formula	symmetry	functional	remark	top zone-centre optical mode [cm^-1]
Gd2Dy2VSe2O5	#166	ML-PBE0	without LO-TO splitting	591